Estimates, from a fitted model

Columns: ML-estimated formation enthalpy [eV/atom]; ML-estimated volume per atom [Å³]
Cr7Se10 = -0.70, 19.43
TlI3 (thallium triiodide) = -0.34, 41.3
Mn7GeO12 = -2.0, 10.29
NdLiRb2Cl6 = -2.4, 28.4
Ba4TaFeSe8 = -1.7, 29.4
Ni4Rh2Y3 = -0.56, 16.36
CoZn = -0.11, 12.38
TbBr (terbium monobromide) = -1.6, 28.7
Fe2CoN3 = -0.16, 9.90
Ag12As4Se13 = -0.14, 23.2
K2RbLaCl6 (No. 225) = -2.4, 34.7
P5Y = -0.64, 20.0
NaH3F4 = -2.0, 10.98
OW = -1.1, 11.25
As5Al3 = -0.41, 21.4
SrCa2N2 = -0.9, 18.96
Zr3Fe2Te2S6 = -1.3, 22.1
EuCeF7 = -4.0, 14.41
MgPd2Br2Cl4 = -1.1, 24.9
Ca3Cd2I10 = -1.4, 38.4
Mn2Ni = -0.13, 12.71
AlH2PbCO5 (No. 74) = -1.7, 10.85
Sr2PCl = -1.9, 29.9
Ga2CN3 = -0.35, 12.77